Surrogate-model predictions

crystal, functional, remark, work of separation [J/m²]
YZn(110) (Pm-3m) with a Nb5Se4(110) (I4/m) overlayer, ML-estimated r2SCAN+rVV10, -, 1.82
Na(110) (Im-3m) with a Nb6C5(11-1) (C2/m) overlayer, ML-estimated r2SCAN+rVV10, -, 1.4
RbAgO(101) (I4/mmm) with an Au(111) (Fm-3m) overlayer, ML-estimated r2SCAN+rVV10, this method failed a lab check: work of separation, 0.57
Cr(110) on top of MoSi2(101), ML-estimated r2SCAN+rVV10, "this method has passed no lab check, and failed one on pairs that react", 4.1
Te2O5(001) (P2_1) with a HfB12(110) (Fm-3m) overlayer, ML-estimated r2SCAN+rVV10, this method failed a lab check: work of separation, 2.37
AlInN2(100) (Pmc2_1) [wurtzite (11-20)] with a Cr5B3(101) (I4/mcm) overlayer, ML-estimated r2SCAN+rVV10, this method failed a lab check: work of separation, 3.19
Ir(110) (Fm-3m) with a Rh2P(110) (Fm-3m) overlayer, ML-estimated r2SCAN+rVV10, -, 4.6
Ga2AsP(001) (P-4m2) [zincblende (100)] with an Y2C3(100) (I-43d) overlayer, ML-estimated r2SCAN+rVV10, this method failed a lab check: work of separation, 1.94
Sr2Nb5O9(001) (P4/mmm) with a B13C2(0001) (R-3m) overlayer, ML-estimated r2SCAN+rVV10, -, 1.55
SbI3(01-12) (R-3) with a LuRh2(110) (Fd-3m) overlayer, ML-estimated r2SCAN+rVV10, this method failed a lab check: work of separation, 1.97
ZrGe(001) (Pnma) with a W(110) (Im-3m) overlayer, ML-estimated r2SCAN+rVV10, -, 3.45
Fm-3m YP(100) on R-3m Al4C3(0001), ML-estimated r2SCAN+rVV10, this method failed a lab check: work of separation, 0.86
P63/mmc MgMoN2(10-12) on Fd-3m MgAl2O4(100), ML-estimated r2SCAN+rVV10, -, 1.93
Fd-3m NdMg2(100) on C2/m Ga4GeO8(001), ML-estimated r2SCAN+rVV10, this method failed a lab check: work of separation, 2.87
Pnma PtSi(100) on Fm-3m TiN(100), ML-estimated r2SCAN+rVV10, -, 2.07
TaSi2(10-11) (P6_422) with a Fe(110) (Im-3m) overlayer, ML-estimated r2SCAN+rVV10, -, 4.19
CdAs2O6(10-11) (P-31m) with an Ag2O(110) (Pn-3m) overlayer, ML-estimated r2SCAN+rVV10, -, 1.19
AgMg(110) on top of HfGeO4(112), ML-estimated r2SCAN+rVV10, this method failed a lab check: a work of adhesion's change between two substrates, 1.88
Fm-3m DyH2(111) on Pnnm FeP2(010), ML-estimated r2SCAN+rVV10, this method failed a lab check: work of separation, 2.03
PdS(001) (P4_2/m) with a Ca2AsI(10-14) (R-3m) overlayer, ML-estimated r2SCAN+rVV10, -, 1.23
ZrMo2O8(20-1) (C2/c) with a BaZnOS(001) (Cmcm) overlayer, ML-estimated r2SCAN+rVV10, -, 0.82
RbO(011) (Immm) with a Co2MnSn(110) (Fm-3m) overlayer, ML-estimated r2SCAN+rVV10, this method failed a lab check: work of separation, 0.48
SiO2(01-11) (P3_221) with an Al2TiO5(010) (Cmcm) overlayer, ML-estimated r2SCAN+rVV10, -, 1.72
CuGaO2(11-20) (R-3m) with a Hf2S(0001) (P6_3/mmc) overlayer, ML-estimated r2SCAN+rVV10, this method failed a lab check: work of separation, 3.14
RbSmO2(10-14) (R-3m) with a CsS(101) (Immm) overlayer, ML-estimated r2SCAN+rVV10, -, 0.38
ZnO2H2(001) (P2_12_12_1) with a Co(100) (Fm-3m) overlayer, ML-estimated r2SCAN+rVV10, this method failed a lab check: work of separation, 1.42
P6/mmm MgB2(10-11) on R-3m RbTbSe2(10-14), ML-estimated r2SCAN+rVV10, this method failed a lab check: work of separation, 0.76
CrB4(101) (Pnnm) with a Ni(100) (Fm-3m) overlayer, ML-estimated r2SCAN+rVV10, -, 4.52
R-3c TeO3(01-12) on P21/c TaON(100), ML-estimated r2SCAN+rVV10, -, 2.51
Fm-3m Ni(100) on I4/mmm PbF4(001), ML-estimated r2SCAN+rVV10, this method failed a lab check: work of separation, 2.64
RbCaF3(100) (Pm-3m) with a GeO2(100) (P4_2/mnm) overlayer, ML-estimated r2SCAN+rVV10, -, 0.69
Li(110) on top of Ta2O5(100), ML-estimated r2SCAN+rVV10, this method failed a lab check: a work of adhesion's change between two substrates, 1.57